Estimates, from a fitted model

Table. ML-estimated bulk modulus [GPa].
trigonal vanadium sulfide V5S6 [#163] 98
strontium palladium oxide SrPdO3 127
Zr7TiS16 39.6
Sc0.9Al0.1F3 70
neodymium zinc nitride Nd3ZnN 70
Zr0.4Ti0.6B0.94 186
K2MgCrC8O12 39.7
Re16SiCl4 224
EuTeO4 107
Rb9Co3I2Br15Cl6 14.2
ruthenium carbide Ru4C 318
Fe0.8Mn0.2 intermetallic 140
barium dysprosium aluminum oxide BaDy2Al2O7 162
Zr(WS4)2 24.6
chromium indium fluoride CrIn2F9 40.6
manganese silicide Mn2Si 153